About these data: all values are estimated by a machine-learned model of the named method and are neither calculated nor measured. Some random noise has been added.

For a complex of substitutional Ba on the Ge site and the Ti_i defect at nearest-neighbour separation in Ge (Fd-3m), ML-predicted HSE06 gives the neutral-pair binding energy (positive when the pair is more stable than its separate neutral parts) as 2.4 eV.
Note on the nearest-neighbour configuration of one Nb atom in an interstitial position and Ru occupying one Si site in SiGe, ordered as zinc blende (the real alloy is random): defect-pair binding energy (all species neutral, positive for attraction) with ML-predicted HSE06 is 1.5 eV.
For a system consisting of the Zr_i defect immediately neighbouring the Zn interstitial in Ge (Fd-3m), the ML-predicted HSE06 neutral-pair binding energy (positive when the pair is more stable than its separate neutral parts) is about 0.8 eV.
Within the ML-predicted HSE06 approximation, the sequential binding energy (energy with which the preformed neutral cluster holds one further neutral interstitial) for the N interstitial held at a vacancy with four In on neighbouring lattice sites in silicon takes the value about 1.8 eV.
Method: ML-predicted HSE06; property: pair binding strength (energy by which the neutral pair lies below its separate neutral constituents); structure: one Ru atom in place of a host Si atom and Ba substituting for Ge in adjacent positions in the SiGe, ordered as zinc blende (the real alloy is random) lattice; value: 2.2 eV.
